Q: What does ML-r2SCAN+rVV10 give for ML PtTe2/Pd(110)?
A: The unrelaxed work of separation is 2.11 J/m².

Task: estimate the ML-r2SCAN+rVV10 result for ML ZrS2/VS2.
Answer: unrelaxed work of separation 0.25 J/m²

Q: What does ML-r2SCAN+rVV10 give for ML BiOCl/Pb(111)?
A: The unrelaxed work of separation is 0.29 J/m².

Task: estimate the ML-r2SCAN+rVV10 result for ML MoS2/Bi(01-12).
Answer: unrelaxed work of separation 0.36 J/m²